Neither calculated nor measured, every value below is a machine-learned model's estimate of what the named method would find. Some random noise has been added.

For the dopant-decorated vacancy Bi4V in Si after capturing Zr at an interstitial site (remark: all defects neutral), the interstitial-to-cluster binding energy expected from ML-estimated HSE06 is about 1.0 eV.
For SiGe, ordered as zinc blende (the real alloy is random) containing Al substituting for Ge and C at a site normally held by Si as nearest neighbours, the pairing energy (isolated neutral defects minus neutral pair, positive if bound) at the ML-estimated HSE06 level of theory is 0.6 eV.
This section concerns the C interstitial held at a vacancy with three Te on neighbouring lattice sites in Si, whose trapping energy (energy released when the neutral cluster binds one more neutral interstitial) in ML-estimated HSE06 is 1.0 eV.
Question: For a single S interstitial adjacent to P on a host lattice site in Ge, what is the pair binding energy (energy of the isolated neutral defects minus that of the neutral pair) in ML-estimated HSE06? Answer: about 1.1 eV.
Result for a cluster of one Te and one C substituted next to a vacancy in germanium, ML-estimated HSE06 level, total association energy (energy released when the vacancy and all dopants come together, all species neutral): about 2.9 eV.
For Si containing interstitial H attached to the N3V complex, we find the ML-estimated HSE06 interstitial trapping energy (energy before capture minus energy after, neutral charge states throughout) to be 3.2 eV.
Modelling Si (Fd-3m) containing a single W atom replacing Si and the Mn_Si substitutional defect as nearest neighbours with ML-estimated HSE06, one finds that the binding energy (neutral pair relative to its separate neutral parts, positive if bound) is 2.18 eV.
ML-estimated HSE06 predicts the pair binding energy for Ni substituting for Si paired with an extra O atom between lattice sites at nearest-neighbour distance in SiGe (F-43m) (remark: all defects neutral) to be 0.3 eV.
